# Neural-network predictions for known or invented materials (not simulated directly)

Crystal	Method	Remark	Result
amorphous Si–Ta–O (18.1 at.% Si, 13.1 at.% Ta and 68.8 at.% O)	ML-r2SCAN	a learned potential made the glass	estimated gap with tail states 4.1 eV
amorphous Ga–Al–Mg–O (17.7 at.% Ga, 17.3 at.% Al, 6.2 at.% Mg and 58.8 at.% O)	ML-r2SCAN	a learned potential made the glass	estimated gap with tail states 3.4 eV
amorphous Si88Y12 oxide	ML-HSE06	a learned potential made the glass	estimated gap with tail states 6.1 eV
amorphous Al–Si–Y–O (20.8 at.% Al, 11.3 at.% Si, 5.7 at.% Y and 62.3 at.% O)	ML-HSE06	a learned potential made the glass	estimated gap with tail states 5.5 eV
amorphous Si–Ta–La–O (20.9 at.% Si, 9.3 at.% Ta, 1.9 at.% La and 67.9 at.% O)	ML-r2SCAN	a learned potential made the glass	estimated gap with tail states 4.1 eV
amorphous Ge20Se63Te17	ML-HSE06	a learned potential made the glass	estimated gap without tail states 2.0 eV
amorphous Se59Al30Sc11 oxide	ML-r2SCAN	a learned potential made the glass	estimated gap with tail states 3.4 eV
amorphous GaAsTeS (atomic ratio Ga:As:Te:S = 18:11:63:8)	ML-r2SCAN+D3	a learned potential made the glass	estimated gap without tail states 1.0 eV
amorphous Al–Y–Si–O (23.7 at.% Al, 9.7 at.% Y, 5.4 at.% Si and 61.1 at.% O)	ML-HSE06	a learned potential made the glass	estimated gap with tail states 5.4 eV
amorphous SiSbSeS (atomic ratio Si:Sb:Se:S = 15:11:37:37)	ML-r2SCAN+D3	a learned potential made the glass	estimated gap without tail states 1.9 eV
amorphous Si–La–O (31.4 at.% Si, 2.4 at.% La and 66.3 at.% O)	ML-r2SCAN	a learned potential made the glass	estimated gap with tail states 4.9 eV
amorphous Si8Ga5Te70S17	ML-HSE06	a learned potential made the glass	estimated gap without tail states 1.4 eV
amorphous Ti–Si–O (17 at.% Ti, 16.3 at.% Si and 66.7 at.% O)	ML-HSE06	a learned potential made the glass	estimated gap with tail states 4.4 eV
amorphous AsSbS (atomic ratio As:Sb:S = 21:7:72)	ML-HSE06	a learned potential made the glass	estimated gap without tail states 2.5 eV
amorphous Ge17Se72Te11	ML-r2SCAN+D3	a learned potential made the glass	estimated gap without tail states 1.6 eV
amorphous GaAsTeSe (atomic ratio Ga:As:Te:Se = 15:17:7:61)	ML-HSE06	a learned potential made the glass	estimated gap without tail states 1.9 eV
amorphous As55Ge12Se26Te7	ML-HSE06	a learned potential made the glass	estimated gap without tail states 1.8 eV
amorphous Mg–O–N (54.1 at.% Mg, 29.4 at.% O and 16.5 at.% N)	ML-r2SCAN	a learned potential made the glass	estimated gap with tail states 2.0 eV
amorphous Mg–Ge–Sr–O–N (24.9 at.% Mg, 11.3 at.% Ge, 10.8 at.% Sr, 42.4 at.% O and 10.6 at.% N)	ML-HSE06	a learned potential made the glass	estimated gap with tail states 3.5 eV
amorphous Al50La33Si9Ti8 oxide	ML-r2SCAN	a learned potential made the glass	estimated gap with tail states 3.7 eV
amorphous SiAsSe (atomic ratio Si:As:Se = 27:4:69)	ML-r2SCAN+D3	a learned potential made the glass	estimated gap without tail states 2.3 eV
amorphous GeSbTeSe (atomic ratio Ge:Sb:Te:Se = 4:15:57:24)	ML-HSE06	a learned potential made the glass	estimated gap without tail states 1.3 eV
amorphous Si–Al–Sc–O (22.1 at.% Si, 9.6 at.% Al, 3.9 at.% Sc and 64.4 at.% O)	ML-r2SCAN	a learned potential made the glass	estimated gap with tail states 4.4 eV
amorphous Ge18As15Te41S26	ML-HSE06	a learned potential made the glass	estimated gap without tail states 1.7 eV
amorphous Ga–La–Mg–O–N (24 at.% Ga, 13.6 at.% La, 7.7 at.% Mg, 36.1 at.% O and 18.6 at.% N)	ML-HSE06	a learned potential made the glass	estimated gap with tail states 3.4 eV
amorphous Al61Ga39 oxide	ML-r2SCAN	a learned potential made the glass	estimated gap with tail states 3.6 eV
amorphous La–Ta–O (22.8 at.% La, 12.3 at.% Ta and 64.9 at.% O)	ML-HSE06	a learned potential made the glass	estimated gap with tail states 5.0 eV
amorphous Al46Si37Ti17 oxynitride with 23% N	ML-r2SCAN	a learned potential made the glass	estimated gap with tail states 2.2 eV
amorphous Si–Ta–Al–O–N (19.8 at.% Si, 11.5 at.% Ta, 4.7 at.% Al, 41.6 at.% O and 22.4 at.% N)	ML-r2SCAN	a learned potential made the glass	estimated gap with tail states 2.5 eV
amorphous Si–Al–Ti–O (19.3 at.% Si, 14.3 at.% Al, 2.1 at.% Ti and 64.3 at.% O)	ML-r2SCAN	a learned potential made the glass	estimated gap with tail states 3.3 eV
amorphous GeAsSeS (atomic ratio Ge:As:Se:S = 4:10:65:21)	ML-r2SCAN+D3	a learned potential made the glass	estimated gap without tail states 1.8 eV
amorphous Ta46Sb26Al19Sr9 oxide	ML-r2SCAN	a learned potential made the glass	estimated gap with tail states 3.6 eV